These notes report only estimates from a machine-learned model of what the named methods would give, not calculations or measurements. Some random noise has been added.

Evaluating the pair dissociation energy (energy needed to split the neutral pair into isolated neutral defects) for the S interstitial adjacent to a single Pd atom replacing Al in wurtzite AlN with estimated HSE06 gives 3.6 eV.
Within estimated r2SCAN, the segregation energy (best interface site versus semiconductor bulk, negative values favour pile-up) for the Ru interstitial at the boundary between Si(001) and a film of PtGe2 (CaCl2 type) (remark: an idealized interface) comes to -1.9 eV.
Our estimated r2SCAN estimate of the work of separation (relaxed, with the impurity staying on whichever surface gives the lower energy) for a layer of TiN(001) on a substrate of rutile-type TiO2(100) with a sheet density of 7.4e14 Mn atoms per cm² sandwiched between them (remark: not checked against measurements) is 1.5 J/m2.
For substitutional Ga on the Ge site at the interface that Ge(001) forms with VRh (remark: an idealized interface), the interfacial segregation energy expected from estimated r2SCAN is about -0.4 eV.
Within estimated HSE06, the binding energy (drop in energy from two distant neutral defects to one neutral pair) for wurtzite ZnO with substitutional Mg on the Zn site sitting right next to Pd at an interstitial site comes to about 0.6 eV.
Entry for the Pb(111)/MoSi2(001) (molybdenum disilicide structure) junction incorporating 6.8 H atoms per square nanometre (remark: not checked against measurements): estimated r2SCAN relaxed film-substrate work of separation = 0.38 J/m2.
The estimated r2SCAN+rVV10 impurity-modified work of separation for Ru(0001)/Hf-ended aluminium diboride-type HfB2(0001) with O at a coverage of 1/4 ML between film and substrate (remark: this method has passed no lab check, and failed one on pairs that react) is 3.55 J/m².
The estimated r2SCAN data give the relaxed separation work (lower of the values for leaving the impurity on the film or on the substrate) for Cu(111) deposited over N at 7.8 atoms per nm² on Ru-ended RuSi(111) (caesium chloride structure) (remark: not checked against measurements) as 1.76 J/m2.
When the first-neighbour pair formed by substitutional Ru on the Zn site and substitutional Sn on the Zn site in zinc-blende ZnSe (remark: all defects neutral) is treated with estimated HSE06, the defect-pair binding energy is about 0.8 eV.
Q: What is the estimated r2SCAN+rVV10 relaxed work of separation (cost per unit area of detaching the film, with the impurity on the more favourable face) for the interface between Pt(001) and SrMoO4(112) (scheelite structure) containing C at 1 monolayer coverage (remark: this method failed a lab check: a work of adhesion's change between two substrates)? A: 0.7 J/m².
Result for an interface holding 9.8 atoms/nm² of Cl between Cd(0001) and LiTaO3(11-20) (lithium niobate structure) (remark: this method failed a lab check: a work of adhesion's change between two substrates), estimated r2SCAN+rVV10 level, work of separation after relaxation: 0.8 J/m².
Our estimated r2SCAN estimate of the relaxed interfacial work of separation for the TiN(001)/VB(111) (CrB structure) interface after the addition of F at a dose of 5.7e14 cm^-2 (remark: not checked against measurements) is 0.5 J/m2.
Going by estimated r2SCAN, the segregation energy (minimum dopant energy over interface sites minus its energy within the semiconductor) for the C_i defect at the interface of Si(110) with an overlayer of YB12 (remark: an idealized interface) should be about -2.1 eV.
Estimated relaxed adhesion energy (work per area to split the interface, minimized over which surface keeps the impurity) for ruthenium diboride-type RuB2(110) covered first with an amount of H equivalent to 0.83 ML and then with Ir(001) (remark: not checked against measurements) (estimated r2SCAN): 2.3 J/m².
For a pair of adjacent defects in germanium comprising one Fe atom in place of a host Ge atom and Na at a site normally held by Ge, the pair stabilization energy (energy saved by combining two neutral defects into a neutral complex) at the estimated HSE06 level of theory is about 1.2 eV.
The value we adopt for the estimated HSE06 pair binding energy of one Mn atom in place of a host In atom and the C-on-O substitution in adjacent positions in the In2O3 lattice (remark: all defects neutral) is 2.46 eV.
Estimated r2SCAN | an extra Mo atom between lattice sites at the interface between Er5Si3 and Si(111) (remark: an idealized interface) | interface segregation energy (lowest-energy interface site minus semiconductor bulk site) | -1.6 eV
